Estimates, from a fitted model

Columns: ML-estimated linear thermal expansion coefficient [10⁻⁶/K]; ML-estimated Debye temperature [kelvins]; ML-estimated average volume per atom [Å³/atom]; ML-estimated Young's modulus E [GPa]; ML-estimated formation enthalpy [eV/atom]
Gd3BMoO9 = 8, 379, 12.42, 132, -3.17
Rb2Ge2O5 (P21/c) = 17, 276, 17.87, 48.2, -2.04
Nb0.99V0.01C0.87 = 6.9, 702, 11.64, 439, -0.71
Cu12Bi4Se13 = 16, 168, 21.3, 36.3, -0.26
RbY(MoO4)2 (C2/c) = 13, 308, 14.76, 68, -2.54
Sb0.5V0.5 = 12, 303, 18.93, 133, -0.22
Ti3CuC2 = 9, 588, 12.10, 242, -0.69
LiMgCdSi = 21, 347, 18.27, 80, -0.19